Surrogate-model predictions for possibly hypothetical materials.

With ML-r²SCAN+rVV10, we obtain for BaBeS$_{2}$ (Pnma) (remark: without LO-TO splitting) a highest-frequency Γ mode without LO–TO splitting of 699 cm^-1. Calculations on Mg$_{3}$Se$_{2}$S (C2) with ML-HSE06, on the structure from r²SCAN+rVV10 yield an ion-clamped dielectric constant from the HSE06 hybrid functional of 4.08. Calculations on Zn (0001) (P6$_{3}$/mmc) on a Ru (0001) (P6$_{3}$/mmc) substrate with ML-r²SCAN+rVV10 (remark: this method failed a lab check) yield an ideal work of separation of 3.39 J/m2. Calculations on a single zinc impurity atom in La (lanthanum metal) (Fm-3m) with ML-r²SCAN yield a solution energy referenced to the solute's elemental chemical potential of -0.15 eV. Calculations on Si-Al-B-O glass (cation ratio Si:Al:B = 50:33:17) with ML-r²SCAN+rVV10 (remark: a learned potential made the glass) yield a formation energy E$_{f}$ of -2.94 eV/atom. With ML-r²SCAN, we obtain for MgSnP$_{2}$ (Pmc2$_{1}$) (temperature: 300) a κ$_{L}$ (avg., isotopically pure, 300 K, r2SCAN-BTE) of 24.1 W m-1 K-1. Calculations on CoAl on BP(110) with ML-r²SCAN yield a specific interfacial energy of 2.10 J/m2. Calculations on C$_{14}$H$_{11}$F$_{2}$N$_{3}$S (P-1) with ML-r²SCAN+rVV10 yield an electron effective mass of 6.7 m_e. Calculations on the ML Sb$_{2}$Te$_{3}$/Cu$_{3}$Au (111) interface with ML-r²SCAN+rVV10 yield a W$_{ad}$ (unrelaxed) of 1.01 J/m2. Calculations on Sc$_{2}$VAs$_{6}$ (P6/mmm) with ML-r²SCAN yield a formation energy from the elements of -0.64 eV/atom. Calculations on the ML WSSe (Se side down)/Ir (110) interface with ML-r²SCAN+rVV10 with HSE06 band edges (remark: this method failed a lab check) yield an n-type Schottky barrier of 1.05 eV. Calculations on Pm-3m VRh3(110) on R-3m Ba3P2O8(0001) with ML-r²SCAN+rVV10 with HSE06 band edges (remark: this method failed a lab check) yield an n-type Schottky barrier of 2.45 eV. Calculations on the (001) surface plane of YSb$_{3}$S$_{6}$ (P2$_{1}$/c) with ML-r²SCAN yield an ionization energy of 6.05 eV. Calculations on BPO$_{4}$ (100) (I-4) on Ca$_{4}$P$_{2}$O (001) (I4/mmm) with ML-r²SCAN+rVV10 with HSE06 band edges yield a valence band lineup (BPO$_{4}$ measured from Ca$_{4}$P$_{2}$O) of -7.20 eV. With ML-r²SCAN, we obtain for the (10-10) surface of Ta2Nb5Co6 (P63/mmc) a surface energy σ of 2.72 J/m2. With ML-r²SCAN, we obtain for CaCuIn$_{3}$ (Pmma) an estimated E$_{g}$ of 0.00 eV. With ML-r²SCAN+rVV10, we obtain for the (0001) surface of LaCuTeS (R-3m) an ionization energy of 5.39 eV. Calculations on the CdSe–GaP heterointerface (substrate: GaAs(001)) with ML-HSE06 with spin–orbit coupling (remark: this method failed a lab check) yield a valence band lineup (CdSe measured from GaP) of -0.28 eV. With ML-r²SCAN+rVV10, we obtain for PbSe (100) (Fm-3m) on a Xe (110) (Fm-3m) substrate, fit 3 (remark: this method failed a lab check) an ideal work of separation of 0.18 J/m2. With ML-r²SCAN, we obtain for NaBiS$_{2}$ (sodium bismuth disulfide) (P1) a bulk modulus of 24.8 GPa. With ML-r²SCANh, we obtain for Na3Mg2NbN4 (C2/c) a formation energy from the elements of -0.74 eV/atom. Calculations on the ML WSe$_{2}$/AuAl$_{2}$ (111) interface with ML-r²SCAN+rVV10 with HSE06 band edges (remark: this method failed a lab check) yield an n-type Schottky barrier of 0.73 eV. Calculations on glassy cobalt-germanium (89 at.% Co and 11 at.% Ge, mass density 2.062 g cm⁻³) with ML-r²SCAN+rVV10 (remark: a learned potential made the glass) yield an E-modulus of 152 GPa.